- tetragonal Sc₂IrPd₂ [#127]: ML-r2SCAN meta-GGA predicted energy band gap 0.00 eV
- cubic La₄Sc₆Si₁₀Ir₅ [#216]: ML-r2SCAN meta-GGA enthalpy of formation -0.95 eV per atom
- CaHfO₃/SrHf₀.₂₅Sn₀.₇₅O₃ heterojunction on SrHfO₃(001): an ML model of a dielectric-dependent hybrid with spin–orbit coupling (remark: this method failed a lab check) band offset VBM(CaHfO₃) − VBM(SrHf₀.₂₅Sn₀.₇₅O₃) 0.22 eV
- a-Ho₀.₆Al₀.₄O₁.₅ in contact with SiGe: ML-r²SCAN with hybrid band edges (remark: a learned potential made the glass; this method failed a lab check; 4f levels left out) conduction-band offset ΔE_c (Ho₀.₆Al₀.₄O₁.₅ relative to SiGe) 2.21 eV
- amorphous Y51Si42Al7 oxynitride with 10% N: ML-HSE06 hybrid DFT (remark: a learned potential made the glass) predicted bandgap with tail states 4.88 eV
- orthorhombic Hf₅Mg₄Si₅O₂₄ [#29], Si vacancy: ML-HSE06 hybrid DFT (remark: further charges may be stable) (0/1-) acceptor level above the valence band 2.40 eV
- triclinic Ca₁₄TaH₁₅N₆ [#2]: ML-r2SCAN meta-GGA average linear thermal expansivity at T = 300 K 14.5 ×10⁻⁶ K⁻¹
- rhombohedral Ca₂Ga₄Sn₃Se₄S₇ [#146]: ML-r²SCAN+rVV10 shear modulus of elasticity 15.8 GPa
- monoclinic Ag₂Al₂Se₃S [#5], P dopant on a S site: an ML model of the study of a defect (r²SCAN, against HSE06's band edges) (remark: further charges may be stable) defect formation energy (DFE) with E_F at the center of the band gap, under defect-favoring growth conditions 0.95 eV
- KTlZrTe3 [P21/m], Te on Zr's site: ML-r²SCAN+rVV10 with HSE06 band edges (remark: further charges may be stable) (1+/0) donor level above the valence band 0.04 eV
- Ge₃₇Se₂₉Te₃₄ glass: an ML model of a learned potential specific mass 4.83 g/cc
- orthorhombic Ba₃Sn₄Bi [#63]: ML-r²SCAN+rVV10 enthalpy of formation -0.76 eV per atom
- Si₀.₈₃Sr₀.₁₇O₁.₀₁₂N₀.₅₄₅ glass: ML-r2SCAN meta-GGA (remark: a learned potential made the glass) predicted bandgap with tail states 3.42 eV
- monoclinic RbNa₃WO₅ [#12]: ML-r2SCAN meta-GGA electron band mass 6.1 m₀
- Be3Al2Te6 [R3]: ML-r2SCAN meta-GGA ε_inf 7.00
- tetragonal CaLa₆YAsAu [#99]: ML-r2SCAN meta-GGA electrical resistivity at 300 K 103 micro-ohm cm
- hexagonal Ag₅Si₄ [#194]: ML-r2SCAN meta-GGA predicted energy band gap 0.00 eV
- monoclinic Pr₇ScO₁₂ [#15], O vacancy hopping, ion charge: -2, path: the easiest: ML-HSE06 on a learned potential's paths migration energy barrier 0.78 eV
- CaZr2P3Rh5 [P42/mcm]: ML-DFT (PBEsol) electrical resistivity at 300 K 58 micro-ohm cm
- monoclinic NaLi₂Tl₃Ag₂In₂S₁₀ [#5]: ML-HSE06 hybrid DFT predicted energy band gap 1.36 eV
- hexagonal YCuSi [#194]: ML-r2SCAN meta-GGA predicted energy band gap 0.00 eV
- Ba3MgGaAg13Se12 [Cm], (010) surface: ML-r²SCAN+rVV10 ionization potential 5.27 eV
- Ge0.875Sn0.125/Si0.15625Ge0.84375 on Si0.5Ge0.5(001): ML-HSE06 with spin–orbit coupling (remark: this method failed a lab check) band offset CBM(Si₀.₁₅₆₂₅Ge₀.₈₄₃₇₅) − CBM(Ge₀.₈₇₅Sn₀.₁₂₅) 0.09 eV
- orthorhombic Na₂In₂Bi₂Sb₅As [#31]: ML-r2SCAN meta-GGA r2SCAN electronic dielectric constant 14.3
- Sr4PtTi2O10 [P-1], O vacancy, in the growth that favours it most: ML-r²SCAN with HSE06 band edges (remark: further charges may be stable) formation energy ΔE_f with the Fermi level at the center of the bandgap 1.90 eV
- tetragonal KMg₄V₃O₁₂(102) [#122]: ML-r2SCAN meta-GGA ionization potential 6.18 eV
- cubic CsBrSr₂Cl₆(100) [#205]: ML-r2SCAN meta-GGA surface energy 0.19 J/m²
- Hf₀.₈₃Zr₀.₁₇O₁.₄₅₅N₀.₃₆₄ glass: ML-r²SCAN+rVV10 (remark: a learned potential made the glass) formation energy -3.29 eV per atom
- orthorhombic Ti₂Nb₈VMo₈Rh₃(011) [#47]: ML-RPBE E_ads of OH (RPBE) -1.60 eV
- amorphous SiO₂–HfO₂ dielectric stack incorporating a layer of Ce–Sr–O with cation fractions of 75% Ce and 25% Sr: ML-r2SCAN meta-GGA (remark: a learned potential made the glass; this method failed a lab check; the HfO2 is largely crystalline) ΔV_th -0.592 V
- rhombohedral Ba₃SrCd₂Mo₂O₁₂ [#160], In dopant on a Cd site: ML-HSE06 hybrid DFT (remark: further charges may be stable) (1+/0) donor level above the valence band 3.24 eV
- tetragonal YPdRuN₂ [#119]: ML-r2SCAN meta-GGA enthalpy of formation -0.57 eV per atom